# ML estimates for known or invented materials (not simulated directly)

At the ML-r²SCAN + spin-orbit coupling level, Zn4As2O9 (P-3c1) shows a valence spin splitting of 0.00 meV.
At the ML-r²SCAN + spin-orbit coupling level, Br₂HgTl (P-1) shows a valence spin splitting of 0.00 meV.
At the ML-r²SCAN + spin-orbit coupling level, Ga22H40N2O4 (P-1) shows a valence spin splitting of 0.00 meV.
According to ML-r²SCAN + spin-orbit coupling, HgInS₄Tm (Imma) has a valence spin splitting of 0.00 meV.
According to ML-r²SCAN + spin-orbit coupling, C₁₆H₁₁MgCl₄O₃ (Imm2) has a valence spin splitting of 0.02 meV.
According to ML-r²SCAN + spin-orbit coupling, RbCuTeP (P21/c) has a valence spin splitting of 0.00 meV.
According to ML-r²SCAN + spin-orbit coupling, F₈GaHg₂Rb (P2/m) has a valence spin splitting of 0.00 meV.
At the ML-r²SCAN + spin-orbit coupling level, GeInS₃ (R-3) shows a valence spin splitting of 0.00 meV.
According to ML-r²SCAN + spin-orbit coupling, AsAuCaO₄ (P2/c) has a valence spin splitting of 0.00 meV.
According to ML-r²SCAN + spin-orbit coupling, AlF₆NaSn (P4₂nm) has a valence spin splitting of 0.27 meV.
According to ML-r²SCAN + spin-orbit coupling, Cl₂H₆MgN₂ (Imma) has a valence spin splitting of 0.00 meV.
According to ML-r²SCAN + spin-orbit coupling, Br₅Fr₂NbO (I4mm) has a valence spin splitting of 0.10 meV.
At the ML-r²SCAN + spin-orbit coupling level, Y12Si5S28 (P1) shows a valence spin splitting of 3.56 meV.
At the ML-r²SCAN + spin-orbit coupling level, H₂₆N₃₆S₄ (P-1) shows a valence spin splitting of 0.00 meV.
At the ML-r²SCAN + spin-orbit coupling level, C16H11MnTc4O3 (P-1) shows a valence spin splitting of 0.00 meV.
According to ML-r²SCAN + spin-orbit coupling, C₁₈H₁₅FSb₂O₂ (P-1) has a valence spin splitting of 0.00 meV.